Estimates for ideal, clean interfaces

Crystal  Theory  Remark  Work of separation [J/m²]
I4/mmm Ba2PbO4(001) on Cmc21 BaZnF4(010)  ML-estimated r2SCAN+rVV10  -  0.76
P-3m1 Pr2O2S(0001) with a R-3m CdCl2(0001) overlayer  ML-estimated r2SCAN+rVV10  -  0.5
R-3m B(11-20) with a Pm-3m Ti3AlN(110) overlayer  ML-estimated r2SCAN+rVV10  this method failed a lab check: work of separation  4.68
Sb(0001) on PtCoO2(01−12) (delafossite structure)  ML-estimated r2SCAN+rVV10  this method has passed no lab check, and failed one on pairs that react  0.87
P63/mmc Zr(0001) on R-3c CaCO3(10-14)  ML-estimated r2SCAN+rVV10  this method failed a lab check: work of separation  1.11
Fm-3m Pt(111) with an I4/mcm W5Si3(101) overlayer  ML-estimated r2SCAN+rVV10  -  4.91
Pmmn Ag3Sn(100) on Pm-3m YAg(100)  ML-estimated r2SCAN+rVV10  -  2.38
P21/c ZrO2(110) with a Pna21 BeSiN2(100) overlayer  ML-estimated r2SCAN+rVV10  -  2.13
Pm-3m HfRu(111) with a Pm-3m ScRh3(110) overlayer  ML-estimated r2SCAN+rVV10  -  5.03
Zn(0001)/TiO2-terminated SrTiO3(001) (cubic perovskite structure) interface  ML-estimated r2SCAN+rVV10  this method failed a lab check: a work of adhesion's change between two substrates  0.69
Fdd2 Ag2O3(010) on R-3m Ba3Nb2O8(0001)  ML-estimated r2SCAN+rVV10  -  1.23
Fm-3m NaCl(110) on R-3c LaAlO3(01-12)  ML-estimated r2SCAN+rVV10  -  0.71
Im-3m Na(100) with a P63/mmc V2GaC(0001) overlayer  ML-estimated r2SCAN+rVV10  -  1.45
F-43m BN(111)B with a Fm-3m Au(111) overlayer  ML-estimated r2SCAN+rVV10  this method failed a lab check: work of separation  1.45
P63/mmc Be(0001) on Pm-3m Ca3SnO(110)  ML-estimated r2SCAN+rVV10  this method failed a lab check: work of separation  1.25
Fd-3m ZnGa2O4(110) with a Cmcm YGe(010) overlayer  ML-estimated r2SCAN+rVV10  this method failed a lab check: work of separation  1.86
Pm-3m NbIr3(100) on Pm-3m SmRh(100)  ML-estimated r2SCAN+rVV10  -  5.06
R-3m MgAl2Se4(0001) with a P63/mmc Be(0001) overlayer  ML-estimated r2SCAN+rVV10  this method failed a lab check: work of separation  0.24
P-6m2 MoC(10-10) on P6/mmm TaB2(0001)  ML-estimated r2SCAN+rVV10  -  6
Ti(0001)/Ta-terminated Ta2B(001) (CuAl2 structure) interface  ML-estimated r2SCAN+rVV10  this method has passed no lab check, and failed one on pairs that react  4.66
Fd-3m LuRh2(111) with a Pm-3m TiRu(111) overlayer  ML-estimated r2SCAN+rVV10  -  4.29
P42/mnm GeO2(100) with a Fd-3m YIr2(100) overlayer  ML-estimated r2SCAN+rVV10  this method failed a lab check: work of separation  1.95
Pm-3n Nb3Sn(110) with a Fm-3m Rh2P(100) overlayer  ML-estimated r2SCAN+rVV10  -  5.58
P212121 GeF2(101) with a Pm-3m YbIn(111) overlayer  ML-estimated r2SCAN+rVV10  this method failed a lab check: work of separation  2.67
I41/amd Mo2N(001) with a P4/mmm FeNi(100) overlayer  ML-estimated r2SCAN+rVV10  -  3.64
P63/mmc Ti2AlC(0001) on Pnma GdGaO3(100)  ML-estimated r2SCAN+rVV10  this method failed a lab check: work of separation  3.38
Fm-3m Ag(110) with a P4/mmm NbIr(101) overlayer  ML-estimated r2SCAN+rVV10  -  2.53
P21 Te2O5(100) with a Pbcn W2C(111) overlayer  ML-estimated r2SCAN+rVV10  this method failed a lab check: work of separation  3.63
R-3m Sr2NBr(10-14) with a P63/mmc Co(10-10) overlayer  ML-estimated r2SCAN+rVV10  this method failed a lab check: work of separation  1.59
P-3m1 CaZn2As2(10-11) with a Fm-3m VN(100) overlayer  ML-estimated r2SCAN+rVV10  this method failed a lab check: work of separation  0.72
Fm-3m LiBr(100) with a P-421c Pd4Se(001) overlayer  ML-estimated r2SCAN+rVV10  this method failed a lab check: work of separation  0.84
I-42d ZnSiAs2(101) with an Im-3m Mo(110) overlayer  ML-estimated r2SCAN+rVV10  this method failed a lab check: work of separation  2.31